GeV4Zn4S4 [F-43m]
functional: ML-r²SCAN
remark: without LO-TO splitting
maximum zone-center phonon frequency (no LO-TO splitting): 400 cm⁻¹

RbCaAsO4 [Fdd2, #43]
functional: ML-r²SCAN
hole mass: 10.6 m₀

Mg2OS(001) surface [Pmmn, #59], from the bulk band edges
functional: ML-r²SCAN
ionisation energy: 5.49 eV

1L antimonene/Pt(111)
functional: ML-r²SCAN+rVV10
rigid work of separation: 2.00 J/m^2

Na2SiO3 [Cmcm, #63]
functional: ML-r²SCAN
static dielectric constant ε_0: 6.06

LiTa3Ti6Cu6Pd2 [P-3m1, #164]
functional: ML-r²SCAN
estimated energy band gap: 0.00 eV

SrSn0.5Ti0.5O3/Ba0.5Sr0.5TiO3, pseudomorphic on Ba0.5Pb0.5TiO3(001)
functional: an ML model of a dielectric-dependent hybrid + SOC
remark: this method failed a lab check
hole barrier from the first layer into the second layer: -0.64 eV

ErPt3 on a SiGe(001) substrate
functional: ML-r²SCAN
interface energy: -0.16 J/m^2

Li2HgGeO4 [I-4, #82]
functional: ML-r²SCAN
estimated energy band gap: 1.89 eV

BiOF [I-4, #82]
functional: ML-r²SCAN
ΔE_f: -1.87 eV atom⁻¹

Ta3V on top of a-HfSiO4
functional: ML-r²SCAN
remark: a learned potential made the glass; this method failed a lab check
metal gate effective work function: 4.14 eV

amorphous Si9S65Se26
functional: ML-r²SCAN+rVV10
remark: a learned potential made the glass
mass density: 2.56 g/cm3